1. Ag2ScTe3 in C2/m: ML-r²SCAN+rVV10 Drude plasma frequency 2.4 eV
2. AgTiTaSe4 in Imma: ML-r2SCAN Drude plasma frequency 2.1 eV
3. SrThAg11Ge in P-43m: ML-r2SCAN Drude plasma frequency 2.7 eV
4. GaRhZn11 in C2/m: ML-r2SCAN Drude plasma frequency 5.4 eV